Rough figures, taken from calculations and perturbed at random.

Approximate DFT-r2SCAN | Ru migration by the vacancy mechanism in Ti (P63/mmc, hcp, on Ti's site, paired with a vacancy of Ti) | activation energy for diffusion | about 2.94 eV
For the (Sb_Si–P_Si) defect complex in zinc-blende Si0.5Ge0.5 (F-43m, ordered arrangement of the alloy atoms) (remark: P_Si(+1) can rearrange into a lower defect), the approximate DFT-HSE06 pair binding energy (neutral defects, positive = bound) is 0.15 eV.
We report the approximate r2SCAN+rVV10 with HSE06 band edges n-type barrier height for a film of CuZn(110) on Na2O(111) as about 2.48 eV.
For the tungsten Σ5(310) boundary with an interstitial oxygen impurity at site #1, we find the approximate r2SCAN (Ansatz, relaxing) GB segregation energy E_seg per defect to be -3.81 eV.
Density functional theory with approximate DFT-HSE06 puts the transition level ε(−3/−1) measured from the VBM for the (Sc_Hf–Mg_Hf) defect complex in ferroelectric orthorhombic HfO2 at 1.82 eV.
Estimated segregation energy at the most favorable site for bismuth in platinum at 600 K (approximate DFT-r2SCAN): -1.33 eV.
Based on approximate DFT-HSE06, the highest solute-jump saddle-point energy E_sp for N migration by the vacancy mechanism in InP (F-43m, zinc-blende, on P's site, paired with a vacancy of P, charge +1) is estimated at about 2.8 eV.
Evaluating the barrier height for electrons going from BiBrTe to PtS2 for a PtS2/BiBrTe van der Waals heterostructure with approximate r2SCAN+rVV10 with HSE06 band edges gives 0.18 eV.
Question: For the point defect Mn_i in Si, what is the transition level ε(+1/+2) measured down from the CBM in approximate DFT-HSE06? Answer: 0.9 eV.
